Surrogate-model predictions for real and hypothetical materials:

With ML-r²SCAN+rVV10 with HSE06 band edges, we obtain for In on Cd's site in HgCd2Se2S (Cmc21) (remark: further charges may be stable) a (+1/0) CTL above the VBM of 1.20 eV.
Calculations on GaTlLi2O4 (I-42m) with ML-r2SCAN yield a bulk elastic modulus of 91 GPa.
With ML-r2SCAN, we obtain for In7Pd22V3 (R3m) an estimated band-gap energy of 0.00 eV.
Calculations on Si and Sr on each other's sites in SrCaSi (Pnma) (charge: 0) with ML-r2SCAN yield a formation energy of a close antisite pair of 4.51 eV.
With ML-r²SCAN+rVV10, we obtain for amorphous Ge78Nb22 oxide (remark: a learned potential made the glass) a mass per unit volume of 3.73 g/cm3.
With ML-r²SCAN+U and HSE06, we obtain for MnZn3O4 (Pmn21) a static relative permittivity of 8.6.
With ML-PBEsol, we obtain for the (201) surface of Mn6Sn (C2/m) a WF of 4.28 eV.
Calculations on the SrSnO3/BaxPb1−xZrO3 (x = 0.5) heterojunction (substrate: SrZr0.75Ti0.25O3(001)) with an ML model of a dielectric-dependent hybrid + spin-orbit coupling (remark: this method failed a lab check) yield a hole barrier from SrSnO3 into Ba0.5Pb0.5ZrO3 of -1.22 eV.
With ML-RPBE, we obtain for the (2 2 1) surface of InC2 (P42/mmc) a RPBE adsorption energy of C of 3.76 eV.
Calculations on In on the Si site in Zn2Si2As3P (C2) with ML-HSE06 (remark: further charges may be stable) yield a (0/−1) CTL above the VBM of 0.02 eV.
With ML-r2SCAN, we obtain for Ba3BeAgTeRu2O13 (P1) a G-modulus of 34.5 GPa.
Calculations on PdInH (P-6m2) with ML-r²SCAN+rVV10 yield an estimated band-gap energy of 0.00 eV.